Estimated by a model fitted to DFT

A Li<sub>Hf</sub>-Mg<sub>Hf</sub> pair in o-hafnia (Pca2<sub>1</sub>, No. 29) was studied in ML-predicted HSE06, where its binding energy of the complex for (Li<sub>Hf</sub>-Mg<sub>Hf</sub>)<sup>3-</sup> formed from Li<sub>Hf</sub><sup>-</sup> + Mg<sub>Hf</sub><sup>2-</sup> (positive if bound) equals 0.44 eV.
Diffusion of N-site Cl via N vacancies in hexagonal boron nitride (triply positive) was studied in estimated HSE06, where its migration barrier equals 5.37 eV.
A Pd<sub>Si</sub>-F<sub>i</sub> pair in diamond cubic silicon (Fd-3m, No. 227) was studied in ML-predicted HSE06 (remark: shallow levels aren't counted), where its trap level E<sub>t</sub> − E<sub>v</sub> (0/−) equals 0.87 eV.
Fe on Ti's site next to Si on Ti's site in anatase TiO2 (I41/amd) was studied in estimated HSE06 (remark: shallow levels aren't counted), where its trap level E<sub>t</sub> − E<sub>v</sub> (+/0) equals 1.14 eV.
A C<sub>As</sub>-Be<sub>i</sub> pair in zinc-blende gallium arsenide was studied in ML-predicted HSE06, where its binding energy of the complex for E<sub>F</sub> at the CBM (positive if bound) equals 0.55 eV.
Within ML-HSE06, a B<sub>Ge</sub>-Cr<sub>i</sub> pair in rutile germania (P4<sub>2</sub>/mnm, No. 136) is found to have a binding energy of the complex for (B<sub>Ge</sub>-Cr<sub>i</sub>)<sup>0</sup> formed from B<sub>Ge</sub><sup>-</sup> + Cr<sub>i</sub><sup>+</sup> (positive if bound) of 1.43 eV.
Cl on O's site next to Li on Ga's site in β-Ga2O3 (C2/m) was studied in ML-predicted HSE06, where its binding energy of the complex for neutral defects (positive if bound) equals 4.23 eV.
Br on O's site next to interstitial Mn in α-SnO (P4/nmm) was studied in surrogate HSE06, where its binding energy of the complex for E<sub>F</sub> at midgap (positive if bound) equals -0.33 eV.
An Ag<sub>Si</sub>-N<sub>O</sub> pair in quartz (silica) (P3<sub>2</sub>21, No. 154) was studied in surrogate HSE06 (remark: shallow levels aren't counted), where its trap depth E<sub>c</sub> − E<sub>t</sub> (+/0) equals 5.78 eV.
In<sub>i</sub> diffusion in 4H-silicon carbide (triply positive) was studied in ML-HSE06, where its migration barrier equals 2.23 eV.
A Te<sub>O</sub>-O<sub>i</sub> pair in bixbyite indium(III) oxide (Ia-3, No. 206) was studied in ML-predicted HSE06, where its binding energy of the complex for neutral defects (positive if bound) equals 0.73 eV.
A vacancy of Se next to interstitial F in 2H-WSe2 (P63/mmc) was studied in ML-estimated HSE06, where its binding energy of the complex for neutral defects (positive if bound) equals 0.77 eV.
A vacancy of Al next to a vacancy of Al in wurtzite AlN (P63mc) was studied in ML-predicted HSE06 (remark: shallow levels aren't counted), where its trap depth E<sub>c</sub> − E<sub>t</sub> (3−/4−) equals 2.31 eV.
Within surrogate r2SCAN, interstitial vanadium diffusion in zinc-blende aluminum arsenide (singly positive) is found to have a migration barrier of 1.26 eV.
Diffusion of Ni-site Ag via Ni vacancies in fluorite-type nickel disilicide was studied in surrogate r2SCAN, where its migration barrier equals 3.12 eV.
Cl migration by the interstitial mechanism in Y2O3 (Ia-3) (bixbyite, charge -1) was studied in ML-estimated HSE06, where its migration barrier equals 1.56 eV.
Ga on Si's site next to Te on O's site in HfSiO4 (I41/amd) was studied in ML-estimated HSE06 (remark: shallow levels aren't counted), where its trap depth E<sub>c</sub> − E<sub>t</sub> (3+/2+) equals 5.91 eV.
Within ML-HSE06, a C<sub>Si</sub>-Ta<sub>Si</sub> pair in beta-silicon nitride (P6<sub>3</sub>/m, No. 176) is found to have a binding energy of the complex for (C<sub>Si</sub>-Ta<sub>Si</sub>)<sup>2-</sup> formed from C<sub>Si</sub><sup>2-</sup> + Ta<sub>Si</sub><sup>0</sup> (positive if bound) of 2.16 eV.
Al on Sn's site next to Cu on Sn's site in rutile SnO2 (P42/mnm) was studied in estimated HSE06, where its binding energy of the complex for (Al<sub>Sn</sub>-Cu<sub>Sn</sub>)<sup>0</sup> formed from Al<sub>Sn</sub><sup>0</sup> + Cu<sub>Sn</sub><sup>0</sup> (positive if bound) equals 1.01 eV.
Within surrogate HSE06, Ag on Zr's site next to W on Zr's site in monoclinic ZrO2 (P21/c) is found to have a binding energy of the complex for (Ag<sub>Zr</sub>-W<sub>Zr</sub>)<sup>0</sup> formed from Ag<sub>Zr</sub><sup>2-</sup> + W<sub>Zr</sub><sup>2+</sup> (positive if bound) of 1.21 eV.
Within surrogate HSE06, In on Ca's site next to interstitial vanadium (V, which isn't a vacancy) in CaF2 (Fm-3m) (remark: shallow levels aren't counted) is found to have a trap level E<sub>t</sub> − E<sub>v</sub> (−/2−) of 9.12 eV.
Within ML-HSE06, a Ga<sub>Al</sub>-Nb<sub>Al</sub> pair in α-aluminum oxide is found to have a binding energy of the complex for neutral defects (positive if bound) of 0.11 eV.
Ta on Zr's site next to W on Hf's site in HfZrO4 (Pc) (an ordered alloy) was studied in estimated HSE06 (remark: shallow levels aren't counted), where its trap level E<sub>t</sub> − E<sub>v</sub> (+/0) equals 4.57 eV.
Within ML-HSE06, Ga on W's site next to interstitial Ni in 2H-WS2 (P63/mmc) is found to have a binding energy of the complex for E<sub>F</sub> at the VBM (positive if bound) of 0.76 eV.